Compound, Space group, System, Functional, Remark, Result
rhombohedral YCu3Pt2, "R-3m, No. 166", -, ML-DFT (r2SCAN), -, absorption of a small sphere in water (700 to 1350 nm) 4.6 μm²/μm³
BaMoSiS5, C2/c, -, ML-r2SCAN+U, -, distance to the next valence band of its spin 0.04 eV
SrNi4As2, P42/mnm, -, ML-DFT (r2SCAN), -, log moment slope with log volume 5.7
pyrite-type platinum diarsenide, -, Se dopant on an As site, ML-r2SCAN with HSE06 band edges, further charges may be stable, transition level below conduction band (0/-1) 0.0 eV
cubic Mg2NiIr, "Fm-3m, No. 225", -, ML-DFT (r2SCAN), -, resistivity times mean free path 10 ×10⁻¹⁶ Ω m²
tetragonal Sr2Ag3AuO16, "P4/nmm, No. 129", -, ML-DFT (r2SCAN), -, vibrational free energy (1000 K) -286 meV/atom
Ba2Ag3Pb5, Ibam, -, ML-DFT (r2SCAN), -, interband ε2 (3 eV) 12
Na8Cd4Si4Te7Se8S, P1, -, ML-r2SCAN+rVV10, -, cohesive energy 3.2 eV/atom
tetragonal Ba15ScNbAl27Cu4, "P4/mmm, No. 123", -, ML-DFT (r2SCAN), -, hydrostatic bulk modulus 35 GPa
La2I3Cl3, P-6, -, ML-r2SCAN+rVV10, -, hole mass (in the ab plane) 2.3 m_e
monoclinic Cu6Ge3Pd6W2, "Pc, No. 7", -, ML-DFT (r2SCAN), -, sunlight absorbed by an opaque piece 39 %
orthorhombic Li4Ca3Ge4, "Immm, No. 71", -, ML-DFT (r2SCAN), -, states at the Fermi level 0.36 per eV per atom
tetragonal La5Ba4Al4, "I4/m, No. 87", -, ML-DFT (r2SCAN), -, absorption of a small sphere in water (400 to 700 nm) 21 μm²/μm³
InGe2SbO12, I4/mmm, -, ML-DFT (r2SCAN), -, predicted band gap with spin-orbit coupling 1.9 eV
cubic Zn2Sb2O7, "Fd-3m, No. 227", -, ML-hybrid DFT (HSE06), -, reflectance below the gap 0.11
monoclinic Rb2SeO4 (rubidium selenate), "P2_1/c, No. 14", -, ML-hybrid DFT (HSE06), -, predicted least direct gap 5.9 eV